Estimated by a model fitted to DFT

hexagonal MoS₂(0001) covered by pyrite-type PdAs₂(111); ML-r²SCAN+rVV10 (remark: this method failed a lab check: work of separation); work of separation: 0.81 J/m²
Pm-3m YbIn(110) on P-6m2 WC(10-11); ML-r²SCAN+rVV10; work of separation: 2.81 J/m²
cubic Ge(100) covered by β-W(100); ML-r²SCAN+rVV10 (remark: this method failed a lab check: work of separation); work of separation: 3.42 J/m²
tetragonal Sn(101) covered by hexagonal BaAg₅(101̄0); ML-r²SCAN+rVV10; work of separation: 1.36 J/m²
corundum-type Mg₄Nb₂O₉(0001) covered by hexagonal MgTe(101̄0); ML-r²SCAN+rVV10; work of separation: 0.88 J/m²
cubic CdF₂(111) covered by hexagonal Zr₅Si₃(0001); ML-r²SCAN+rVV10 (remark: this method failed a lab check: work of separation); work of separation: 2.14 J/m²
LiGaO₂(100) (β-NaFeO2 structure)–Pd(001) interface; ML-r²SCAN+rVV10 (remark: this method failed a lab check: a work of adhesion's change between two substrates); work of separation: 1.81 J/m²
P-3m1 Tm2O2S(0001) on R-3m KLaO2(0001); ML-r²SCAN+rVV10; work of separation: 0.41 J/m²